crystal & space group & case & method & remark & result \\
\hline
BeZrO$_3$(001) & No. 62 & from the bulk band edges & ML-r²SCAN & - & valence band maximum below the vacuum level 7.2 eV \\
a-Si$_{0.92}$Ti$_{0.08}$O$_x$N$_y$ (N/(N+O) = 0.05) & - & - & ML-r²SCAN & a learned potential made the glass & predicted band gap including tail states 3.0 eV \\
La$_3$Pd$_2$Te$_3$(10-10) & No. 189 & - & ML-r²SCAN & - & specific surface energy 0.6 J m-2 \\
tetragonal indium (101)/monoclinic copper germanium sulfide (010) Schottky contact & - & - & ML-r2SCAN+rVV10 with HSE06 band edges & this method failed a lab check & n-SBH 0.5 eV \\
indium monoselenide monolayer/rhodium (111) & - & - & ML-r2SCAN+rVV10 & - & work per unit area to rigidly separate the interface 1.2 J m-2 \\
amorphous Fe36Si25B22Ba17 oxide & - & - & ML-r²SCAN & a learned potential made the glass & zero-frequency dielectric constant 9 \\
cubic antiperovskite Sr$_3$BiN & - & C substitutional on Bi & ML-HSE06 & further charges may be stable & (0/-1) charge transition level above the VBM 0.5 eV \\
Rh$_2$Ge$_3$Se$_3$ & No. 148 & As substitutional on Se, growth conditions most conducive to defect formation & ML-r2SCAN with HSE06 band edges & further charges may be stable & ΔH$_f$ (E$_F$ = E$_{VBM}$ + E$_g$/2) -0.2 eV \\
Br in the Mo matrix (T = 500 K) & - & - & ML-r²SCAN & - & intergranular segregation free energy -1.8 eV \\
Tl3SbS3 & R3m & N on S's site, in the growth that favours it most & ML-r2SCAN+rVV10 with HSE06 band edges & further charges may be stable & ΔH$_f$ (E$_F$ = E$_{VBM}$ + E$_g$/2) 3.0 eV \\
a-HfO$_2$–palladium antimonide interface & - & - & ML-r²SCAN & a learned potential made the glass & unrelaxed W$_{ad}$ 0.2 J m-2 \\
Pm-3m NiAl(110) on Cmce LaOS(111) & - & - & ML-r2SCAN+rVV10 with HSE06 band edges & this method failed a lab check & n-SBH 1.8 eV \\